Estimated by a model fitted to DFT

estimated r²SCAN predicts that V_O-mediated Cl_O diffusion in rock salt MgO (Fm-3m) (+1 charge state) has a migration barrier of 4.81 eV.
ML-estimated HSE06 predicts that beryllium at the silicon position neighboring the fluorine interstitial in 3C-SiC (remark: shallow levels aren't counted) has a (−/0) charge transition level above the VBM of 1.4 eV.
surrogate r²SCAN gives Sb migration by the interstitial mechanism in YOF (R-3m) (rhombohedral, charge +1) a migration barrier of 1.5 eV.
ML-HSE06 predicts that chlorine at the tellurium position neighboring tungsten at the cadmium position in zinc blende CdTe (F-43m) (remark: shallow levels aren't counted) has a (0/+) charge transition level above the VBM of 1.47 eV.
surrogate HSE06 gives lanthanum at the aluminum position neighboring manganese at the aluminum position in wurtzite AlN a pair binding energy ((La_Al–Mn_Al)⁰ from La_Al⁰ + Mn_Al⁰, positive = bound) of 0.36 eV.
surrogate HSE06 gives nickel at the silicon position neighboring the hafnium vacancy in hafnon (HfSiO₄) a pair binding energy ((Ni_Si–V_Hf)⁵⁻ from Ni_Si⁻ + V_Hf⁴⁻, positive = bound) of -0.62 eV.
ML-estimated HSE06 predicts that diffusion of interstitial silicon in rutile SnO₂ (P4₂/mnm) (+2 charge state) has a migration barrier of 1.31 eV.
ML-estimated HSE06 gives silver at the indium position neighboring magnesium at the indium position in bixbyite In₂O₃ (Ia-3) a pair binding energy (neutral defects, positive = bound) of 0.95 eV.
estimated HSE06 predicts that substitutional phosphorus neighboring the lithium interstitial in C (Fd-3m) has a pair binding energy (neutral defects, positive = bound) of 2.61 eV.
ML-estimated HSE06 gives Hf on Ca's site next to interstitial vanadium (V, which isn't a vacancy) in CaF2 (Fm-3m) a pair binding energy ((Hf_Ca–vanadiumᵢ)²⁺ from Hf_Ca⁺ + vanadiumᵢ⁺, positive = bound) of 0.46 eV.
ML-HSE06 predicts that the manganese interstitial neighboring the nitrogen interstitial in romarchite (SnO) has a pair binding energy (EF at midgap, positive = bound) of 1.37 eV.
ML-estimated r²SCAN gives In migration by the interstitial mechanism in Si (Fd-3m) (diamond-cubic, charge 0) a migration barrier of 1.39 eV.